# Learned estimates of DFT results for real and hypothetical materials (not simulated directly)

ML-r2SCAN run on In3FeRe2Rh in P3m1 finished: G = 56 GPa
ML-r2SCAN run on Y5As4Se in Immm finished: plasma frequency ωp = 3.36 eV
ML-r2SCAN run on Zr3NbPb2C2 in P-42_1m finished: plasma frequency ωp = 4.14 eV
ML-r²SCAN+rVV10 with HSE06 band edges run on Pt(001)/monazite-structured LaPO4(001) stack finished: electron injection barrier = 4.17 eV